Predictions of a model fitted to DFT for materials that may not exist:

ML-r2SCAN meta-GGA gives CuFr5O2Se in P4/mmm, no. 123 a rigidity modulus of 7 GPa.
ML-r2SCAN meta-GGA gives YSi3AgPd4Pt10 in P-6m2 a rigidity modulus of 55 GPa.
ML-r2SCAN meta-GGA predicts that As8Cu8O8Sc7Y in R-3, no. 148 has a rigidity modulus of 45 GPa.
ML-r²SCAN+rVV10 predicts that Cr7Fe6O24 in P21/m, no. 11 has a rigidity modulus of 95 GPa.